According to ML-r²SCAN, NiWO4 (space group C2/m) has a density of 6.99 g/cm³.